Machine-learning estimates, not calculations

{"compound": "C", "space_group": "Fd-3m", "system": "interstitial hydrogen next to a N_i interstitial", "method": "surrogate HSE06", "binding energy (positive if they attract) (between neutral defects) [eV]": 3.65}
{"compound": "m-ZrO2", "system": "nearest-neighbor pair of Lu on the Zr site and Be at a Zr site", "method": "ML-estimated HSE06", "charge-neutral pair binding energy [eV]": 1.33}
{"compound": "low quartz (SiO2)", "system": "complex of aluminum on the silicon site and a Ba_Si substitution", "method": "ML-HSE06", "neutral-state association energy [eV]": 1.81}
{"compound": "α-Al2O3", "system": "extra, interstitial Fe atom beside an Ag atom occupying an Al site", "method": "ML-predicted HSE06", "energy gain upon Ag_Al(-2) + Fe_i(+1) → Ag_Al–Fe_i(-1) [eV]": 1.34}
{"compound": "wurtzite GaN", "space_group": "P63mc", "system": "F replacing a N atom next to La on the Ga site", "method": "ML-predicted HSE06", "remark": "shallow levels aren't counted", "energy of the +2/0 transition above the valence band top [eV]": 2.5}
{"compound": "β-Si3N4", "system": "substitutional Sn on the Si site and Hf on the Si sublattice on neighbouring sites", "method": "ML-predicted HSE06", "binding energy (positive if they attract) (between neutral defects) [eV]": -0.1}
{"compound": "bulk 2H-WSe2", "system": "Ni in interstitial configuration carrying total charge +1", "method": "ML-predicted HSE06", "long-range migration barrier [eV]": 0.84}
{"compound": "zinc-blende ZnTe", "system": "chlorine interstitial paired with a chromium atom at an interstitial site", "method": "surrogate HSE06", "pair binding energy for a Fermi level at mid-gap [eV]": 0.48}
{"compound": "Si", "system": "mobile interstitial Ni carrying total charge +1, diamond-cubic", "method": "surrogate r2SCAN", "activation energy for migration [eV]": 0.16}
{"compound": "zircon-type HfSiO4", "system": "Sn_Hf substitution beside B in place of one Si atom", "method": "ML-predicted HSE06", "binding energy (positive if they attract) (B_Si(-1) + Sn_Hf(-2) → B_Si–Sn_Hf(-3)) [eV]": -0.41}
{"compound": "Hf0.5Zr0.5O2 in hafnia's polar orthorhombic form, with Hf and Zr in alternate (001) planes", "system": "Be_Zr substitutional defect immediately neighbouring a single As atom replacing O", "method": "ML-estimated HSE06", "remark": "shallow levels aren't counted", "E(+3/+1) − E_VBM [eV]": 2.42}
{"compound": "SnO2", "system": "interstitial Fe in the +3 charge state, rutile", "method": "ML-predicted r2SCAN", "migration barrier [eV]": 0.56}